Within ML-r²SCAN+rVV10, CrN<sub>2</sub>Se<sub>2</sub> (No. 12) is found to have an elastic constant (C66) of 28.3 GPa.

Zn2Ag2H5Cl5 (Pm) was studied in ML-r²SCAN, where its elastic constant (C66) equals 5.3 GPa.

Within ML-r²SCAN, C<sub>6</sub>MoIr (No. 38) is found to have an elastic constant (C66) of 206.7 GPa.

Y3Pt2Au (P4/mmm) was studied in ML-r²SCAN, where its elastic constant (C66) equals 37.3 GPa.

Within ML-r²SCAN+rVV10, Sr<sub>2</sub>MgAs<sub>2</sub> (No. 36) is found to have an elastic constant (C66) of 37.0 GPa.

Within ML-r²SCAN, Ta<sub>8</sub>TlGa<sub>2</sub>Ge (No. 124) is found to have an elastic constant (C66) of 97.8 GPa.

Within ML-r²SCAN+U+rVV10, Cs<sub>2</sub>Rb<sub>2</sub>CrI<sub>3</sub>F<sub>3</sub> (No. 2) is found to have an elastic constant (C66) of 8.5 GPa.

Zr<sub>3</sub>SnO<sub>8</sub> (No. 42) was studied in ML-r²SCAN, where its elastic constant (C66) equals 75.2 GPa.

Within ML-r²SCAN+rVV10, BaP<sub>2</sub>F<sub>12</sub> (No. 5) is found to have an elastic constant (C66) of 7.5 GPa.

CsMg6CuNi10As5 (I-4m2) was studied in ML-r²SCAN, where its elastic constant (C66) equals 35.1 GPa.

Within ML-r²SCAN, La4B6As2Rh8C3N (I4/mmm) is found to have an elastic constant (C66) of 113.0 GPa.

MgNiGa<sub>4</sub> (No. 141) was studied in ML-r²SCAN, where its elastic constant (C66) equals 31.4 GPa.

NiNAs (No. 12) was studied in ML-r²SCAN+rVV10, where its elastic constant (C66) equals 20.7 GPa.

Within ML-r²SCAN, CaPt2AsP (I4mm) is found to have an elastic constant (C66) of 8.5 GPa.

Within ML-r²SCAN, V6GaFe5Co4Ni3 (Cmm2) is found to have an elastic constant (C66) of 95.2 GPa.

ordered Hf<sub>0.125</sub>Zr<sub>0.625</sub>Ti<sub>0.25</sub> (No. 55) was studied in ML-r²SCAN, where its elastic constant (C66) equals 42.0 GPa.

Within ML-r²SCAN, Sr<sub>2</sub>YCu<sub>2</sub>NbO<sub>8</sub> (No. 123) is found to have an elastic constant (C66) of 107.1 GPa.

AgAu6Ga2 (Amm2) was studied in ML-r²SCAN, where its elastic constant (C66) equals 21.2 GPa.

Within ML-r²SCAN+rVV10, RbP<sub>16</sub>S<sub>4</sub> (No. 11) is found to have an elastic constant (C66) of 11.0 GPa.

Within ML-r²SCAN, Ca<sub>3</sub>MgGa<sub>8</sub>O<sub>16</sub> (No. 2) is found to have an elastic constant (C66) of 55.7 GPa.

Within ML-r²SCAN, TeNb<sub>3</sub>B<sub>4</sub> (No. 25) is found to have an elastic constant (C66) of 155.1 GPa.

Y<sub>2</sub>SiPt<sub>3</sub>Ge<sub>4</sub> (No. 115) was studied in ML-r²SCAN, where its elastic constant (C66) equals 32.2 GPa.

Within ML-r²SCAN+rVV10, TiRhTe<sub>4</sub> (No. 10) is found to have an elastic constant (C66) of 21.3 GPa.

Within ML-r²SCAN, SrAgPtGa2 (I-4m2) is found to have an elastic constant (C66) of 13.7 GPa.

La<sub>4</sub>Bi<sub>2</sub>N<sub>2</sub>Se (No. 12) was studied in ML-r²SCAN+rVV10, where its elastic constant (C66) equals 24.7 GPa.

Mn<sub>9</sub>Fe<sub>8</sub>Mo<sub>9</sub>W<sub>4</sub> (No. 140) was studied in ML-r²SCAN, where its elastic constant (C66) equals 96.0 GPa.

Ca<sub>2</sub>CrSbPd<sub>7</sub> (No. 123) was studied in ML-r²SCAN, where its elastic constant (C66) equals 38.9 GPa.

Within ML-r²SCAN, Cu4Au3Zn (I4/mmm) is found to have an elastic constant (C66) of 31.0 GPa.

Within ML-r²SCAN, SrGe3 (I4/mmm) is found to have an elastic constant (C66) of 35.2 GPa.

Li<sub>7</sub>Ge<sub>2</sub> (No. 65) was studied in ML-r²SCAN, where its elastic constant (C66) equals 34.6 GPa.

Within ML-r²SCAN, Ca<sub>8</sub>TiZnNi (No. 12) is found to have an elastic constant (C66) of 14.9 GPa.

Within ML-r²SCAN, Na<sub>3</sub>TaGa<sub>4</sub>Sn<sub>2</sub>Rh<sub>5</sub> (No. 47) is found to have an elastic constant (C66) of 46.7 GPa.